Crystal; Space group; Theory; Result
orthorhombic Cr₂I₂O₁₁; Pna2₁; ML-HSE06; estimated VBM–CBM gap 3.24 eV
monoclinic SiAsPS₆; Cc; ML-r²SCAN; shear elastic modulus 8.7 GPa